Machine-learning estimates, not calculations

According to estimated HSE06 hybrid DFT, As at the O position next to a Mn interstitial in hafnium oxide HfO2 [Pca21] has a binding energy of the complex (positive if bound) for As(O)[-1] + Mn(i)[+1] → (As(O)-Mn(i))[0] of 0.98 eV.
At the ML-HSE06 hybrid DFT level, B at the Zn position next to a Zn self-interstitial in wurtzite OZn shows a binding energy of the complex (positive if bound) for E_F = E_v + E_g/2 of -0.15 eV.
At the ML-HSE06 hybrid DFT level, Fe at the Ga position next to a Co interstitial in wurtzite GaN [P63mc] shows a binding energy of the complex (positive if bound) for Fe(Ga)[0] + Co(i)[+1] → (Fe(Ga)-Co(i))[+1] of 0.48 eV.
According to ML-estimated HSE06 hybrid DFT, Li at the Ge position next to N at the O position in rutile GeO2 [P42/mnm] has a binding energy of the complex (positive if bound) for E_F = E_v + E_g/2 of 0.61 eV.
At the estimated HSE06 hybrid DFT level, a Li interstitial next to a vanadium interstitial in monoclinic Ga2O3 shows a binding energy of the complex (positive if bound) for Li(i)[+1] + vanadium(i)[+2] → (Li(i)-vanadium(i))[+3] of -0.58 eV.
According to ML-predicted HSE06 hybrid DFT, F at the Si position next to a N interstitial in 4H-CSi has a binding energy of the complex (positive if bound) for neutral pair from neutral constituents of 3.8 eV.
At the ML-estimated HSE06 hybrid DFT level, Sc on Si's site next to interstitial Cu in α-quartz SiO2 [P3221] shows a binding energy of the complex (positive if bound) for Sc(Si)[-1] + Cu(i)[+1] → (Sc(Si)-Cu(i))[0] of 1.56 eV.
At the ML-estimated HSE06 hybrid DFT level, Mg at the Sn position next to Sc at the Sn position in cassiterite (O2Sn) shows a binding energy of the complex (positive if bound) for Mg(Sn)[-2] + Sc(Sn)[-1] → (Mg(Sn)-Sc(Sn))[-3] of -0.77 eV.
At the estimated HSE06 hybrid DFT level, interstitial Cl next to interstitial Cu in C [Fd-3m] shows a binding energy of the complex (positive if bound) for Cl(i)[+1] + Cu(i)[+1] → (Cl(i)-Cu(i))[+2] of -0.32 eV.
According to surrogate HSE06 hybrid DFT, substitutional Ba next to an O interstitial in α-Ge has a binding energy of the complex (positive if bound) for Ba(Ge)[0] + O(i)[0] → (Ba(Ge)-O(i))[0] of 0.93 eV.
At the ML-predicted HSE06 hybrid DFT level, interstitial Cu next to interstitial vanadium (V, which isn't a vacancy) in diamond cubic Si [Fd-3m] shows a binding energy of the complex (positive if bound) for Cu(i)[+1] + vanadium(i)[0] → (Cu(i)-vanadium(i))[+1] of 0.59 eV.
At the ML-estimated HSE06 hybrid DFT level, Al on Zn's site next to Y on Zn's site in ZnTe [F-43m] shows a binding energy of the complex (positive if bound) for Al(Zn)[+1] + Y(Zn)[-1] → (Al(Zn)-Y(Zn))[0] of 0.44 eV.
According to surrogate HSE06 hybrid DFT, Ga at the Al position next to Mn at the Al position in wurtzite AlN [P63mc] has a binding energy of the complex (positive if bound) for neutral pair from neutral constituents of 0.01 eV.
At the estimated HSE06 hybrid DFT level, K at the Si position next to a H interstitial in zircon-type HfO4Si shows a binding energy of the complex (positive if bound) for K(Si)[-1] + H(i)[+1] → (K(Si)-H(i))[0] of 1.8 eV.
According to surrogate HSE06 hybrid DFT, Sr on W's site next to Ta on W's site in 2H-WSe2 [P63/mmc] has a binding energy of the complex (positive if bound) for Sr(W)[+1] + Ta(W)[-1] + h⁺ → (Sr(W)-Ta(W))[+1] of 0.74 eV.
According to ML-estimated HSE06 hybrid DFT, Cl at the O position next to a Cu interstitial in sapphire (Al2O3) has a binding energy of the complex (positive if bound) for neutral pair from neutral constituents of 2.62 eV.
At the ML-predicted HSE06 hybrid DFT level, C at the N position next to Mg at the Si position in β-N4Si3 [P63/m] shows a binding energy of the complex (positive if bound) for C(N)[+1] + Mg(Si)[0] + h⁺ → (C(N)-Mg(Si))[+2] of 2.73 eV.
According to estimated HSE06 hybrid DFT, W at the Zr position next to a Fe interstitial in monoclinic O2Zr has a binding energy of the complex (positive if bound) for W(Zr)[+2] + Fe(i)[+3] → (W(Zr)-Fe(i))[+5] of -0.98 eV.
At the ML-estimated HSE06 hybrid DFT level, Na on W's site next to a vacancy of W in 2H-WS2 [P63/mmc] shows a binding energy of the complex (positive if bound) for Na(W)[-2] + V(W)[-1] → (Na(W)-V(W))[-3] of 1.37 eV.
At the ML-HSE06 hybrid DFT level, Al on Ga's site next to Mg on Ga's site in zinc-blende GaAs [F-43m] shows a binding energy of the complex (positive if bound) for Al(Ga)[0] + Mg(Ga)[-1] → (Al(Ga)-Mg(Ga))[-1] of -0.01 eV.
At the ML-predicted HSE06 hybrid DFT level, Hf on In's site next to interstitial Cl in bixbyite In2O3 [Ia-3] shows a binding energy of the complex (positive if bound) for Hf(In)[+1] + Cl(i)[+1] → (Hf(In)-Cl(i))[+2] of -0.2 eV.
At the estimated HSE06 hybrid DFT level, Cd at the Zr position next to a N interstitial in hafnium zirconium oxide HfZrO4 [Pc] (alloy in an ordered configuration) shows a binding energy of the complex (positive if bound) for Cd(Zr)[-2] + N(i)[-1] → (Cd(Zr)-N(i))[-3] of -0.08 eV.
At the ML-estimated HSE06 hybrid DFT level, N at the O position next to a F interstitial in rock-salt MgO shows a binding energy of the complex (positive if bound) for N(O)[0] + F(i)[-1] → (N(O)-F(i))[-1] of 0.41 eV.
At the surrogate HSE06 hybrid DFT level, Sn on Ge's site next to interstitial O in zinc-blende SiGe [F-43m] (an ordered alloy) shows a binding energy of the complex (positive if bound) for neutral pair from neutral constituents of 0.02 eV.
At the ML-estimated HSE06 hybrid DFT level, Be at the Zn position next to Sn at the In position in indium gallium zinc oxide InGaZnO4 [P2/m] (alloy in an ordered configuration) shows a binding energy of the complex (positive if bound) for n-type limit, E_F = E_c of -0.01 eV.
According to estimated HSE06 hybrid DFT, N at the P position next to a P vacancy in zinc-blende InP has a binding energy of the complex (positive if bound) for N(P)[0] + V(P)[+3] → (N(P)-V(P))[+3] of 0.13 eV.
According to ML-estimated HSE06 hybrid DFT, Cu at the Sr position next to La at the Sr position in antiferrodistortive O3SrTi has a binding energy of the complex (positive if bound) for Cu(Sr)[+1] + La(Sr)[+1] → (Cu(Sr)-La(Sr))[+2] of 0 eV.